Estimated by a model fitted to DFT

compound & space group & case & functional & result \\
\hline
cuprite cuprous oxide & - & diffusion of interstitial vanadium, q=+3 & ML-estimated r2SCAN meta-GGA & migration barrier 0.76 eV \\
β-Si3N4 & - & interstitial Zn atoms carrying total charge +2 & ML-predicted HSE06 & migration barrier 0.07 eV \\
Al2O3 & C2/m & Mo migration by the interstitial mechanism, θ-phase, charge +3 & surrogate HSE06 & activation energy for migration 1.73 eV \\
fcc Rh & - & K on Rh moving with a neighbouring V_Rh & ML-predicted r2SCAN & long-range migration barrier 2.16 eV \\
3C-SiC & - & N interstitial carrying total charge +3 & ML-predicted r2SCAN & migration barrier 2.4 eV \\
monoclinic ZrO2 & - & interstitial Al atom, q = +1 & ML-predicted r2SCAN & migration energy 2.43 eV \\
zinc-blende ZnS & - & interstitial Sn atoms, q = 0 & estimated HSE06 & diffusion barrier 0.76 eV \\
TiO2 & I41/amd & Ti-site Fe with an adjacent Ti vacancy in charge state 0, anatase & ML-HSE06 & migration barrier 2.34 eV \\
GeO2 & - & S atom at an interstitial site in charge state -2, α-quartz & ML-predicted HSE06 & energy barrier for diffusion (excluding formation) 0.43 eV \\
ordered zinc-blende Si0.5Ge0.5 & - & migration of the vanadium interstitial, neutral charge state & estimated HSE06 & migration barrier 1.34 eV \\
CaF2 & Fm-3m & vacancy-mediated Ta diffusion, fluorite-type, on Ca's site, paired with a vacancy of Ca, charge -1 & estimated r2SCAN & migration barrier 2.64 eV \\
Ga2O3 & C2/m & interstitial In diffusion, β-phase, charge +1 & estimated r2SCAN & long-range migration barrier 0.84 eV \\
HfO2 & - & interstitially diffusing Se, q = -2, monoclinic & estimated HSE06 & migration barrier 2.04 eV \\
Ge & - & Si_int [+2], diamond-cubic & ML-predicted r2SCAN & migration barrier 1.03 eV \\
BAs & F-43m & migration of interstitial antimony, zinc-blende, charge +1 & ML-r2SCAN & long-range migration barrier 1.89 eV \\
AlAs & F-43m & Be migration by the interstitial mechanism, zinc-blende, charge +2 & ML-estimated r2SCAN & activation energy for migration 0.53 eV \\
CdTe & F-43m & Si migration by the vacancy mechanism, zinc-blende, on Cd's site, paired with a vacancy of Cd, charge 0 & estimated r2SCAN & migration barrier 1.98 eV \\
GaN & P63mc & H(i) with charge -1, wurtzite & ML-HSE06 & migration barrier 1.59 eV \\
ZnTe & F-43m & migration of interstitial Mo, zinc-blende, charge +2 & estimated r2SCAN & migration barrier 0.99 eV \\
HfSiO4 & I41/amd & migration of interstitial Au, zircon-type, charge +3 & surrogate r2SCAN & migration barrier 0.98 eV \\